Estimated by a model fitted to DFT

{"formula": "polar orthorhombic HfO2", "case": "1NN complex of Sc on the Hf sublattice with Ta at a site normally held by Hf", "xc": "ML-estimated HSE06", "binding energy (positive if they attract) (between neutral defects) [eV]": 4.22}